AlAs/AlP0.625Sb0.375 on GaAs0.8125P0.1875(001) / ML-HSE06 with spin–orbit coupling (remark: this method failed a lab check) / barrier height for electrons going from AlAs to AlP0.625Sb0.375: -0.13 eV
K2C3S3N3H (C2/m) / ML-r2SCAN meta-GGA (remark: without LO-TO splitting) / highest-frequency Γ mode without LO–TO splitting: 3135 cm-1
Sc3Cu2 (Pbam), (120) surface / ML-r2SCAN meta-GGA / N adsorption energy (r2SCAN): -3.31 eV
GaAs/In0.25Ga0.75As0.375P0.625 interface on GaAs(001) / ML-HSE06 with spin–orbit coupling (remark: this method failed a lab check) / barrier height for electrons going from GaAs to In0.25Ga0.75As0.375P0.625: 0.11 eV
amorphous Si/Zn-doped SnO2 (8 cation % Si and 5 cation % Zn) / ML-r2SCAN+rVV10 (remark: a learned potential made the glass) / Young modulus: 120 GPa
Mo(110) in contact with MgGa2O4(001) / ML-r2SCAN+rVV10 (remark: this method failed a lab check) / work of interfacial separation per unit area: 1.35 J/m^2
amorphous potassium-antimony-tellurium-selenium (10 at.% K, 17 at.% Sb, 44 at.% Te and 29 at.% Se) / ML-r2SCAN with HSE06's shift (remark: a learned potential made the glass; this method failed a lab check) / estimated Tauc gap: 0.83 eV
I2 O3 Zr8 (C2/m), (22-1) face / ML-r2SCAN meta-GGA / workfunction: 3.43 eV
CuAu(101) in contact with O-terminated PdCoO2(0001) / ML-r2SCAN+rVV10 (remark: this method failed a lab check) / work of interfacial separation per unit area: 2.35 J/m^2
ScPd contact on F-terminated diamond(100) / ML-r2SCAN with HSE06 band edges (remark: this method failed a lab check) / barrier height Φ_Bn: 0.42 eV
O12 Sn2 Ti5 (P2_1/m) / ML-r2SCAN+U / shear modulus μ: 33.3 GPa
amorphous boron-carbon (45 at.% B and 55 at.% C, mass density 2.605 g cm⁻³) / ML-r2SCAN+rVV10 (remark: a learned potential made the glass) / formation energy E_f: 0.42 eV per atom
Ga1 O6 Ti3 (C2) / ML-HSE06 hybrid DFT / estimated band gap: 1.43 eV
V2Pt3 (Immm), neutral V vacancy, V-rich / ML-r2SCAN meta-GGA / formation energy E_f: 2.56 eV
Al1 C4 P1 Pb2 (I-4) / ML-HSE06 hybrid DFT / enthalpy of formation: 0.26 eV per atom
InAsP (P fraction 0.875)/In0.4375Al0.1875Ga0.375As0.375P0.625 interface on InP(110) / ML-HSE06 with spin–orbit coupling (remark: this method failed a lab check) / barrier height for holes going from InAs0.125P0.875 to In0.4375Al0.1875Ga0.375As0.375P0.625: -0.11 eV
Cs4 O16 Pb2 Ti1 V5 (P-1) / ML-r2SCAN+U / effective mass (holes): 17.8 m0
monolayer HfS2 on Au(110) / ML-r2SCAN+rVV10 with HSE06 band edges (remark: this method failed a lab check) / barrier height Φ_Bn: 0.29 eV
Ac3S4 (Cmmm) / ML-r2SCAN meta-GGA / shear modulus μ: 26.6 GPa
Br2 Se2 Sr1 Zn2 (P-4m2) / ML-HSE06 hybrid DFT / estimated band gap: 3.09 eV
C12H16O3 (P-1) / ML-r2SCAN meta-GGA / static k value: 3.69
Cu1 Pd1 Sb2 Sr1 (P4/nmm) / ML-r2SCAN meta-GGA / estimated band gap: 0.00 eV
Ga2 Te4 Zn1 (I-4), lithium-on-zinc substitution / ML-r2SCAN+rVV10 with HSE06 band edges (remark: further charges may be stable) / acceptor ionization energy (0/-1): 0.04 eV
CrB contact on InAlP2(110) / ML-r2SCAN meta-GGA / interface energy: 2.03 J/m^2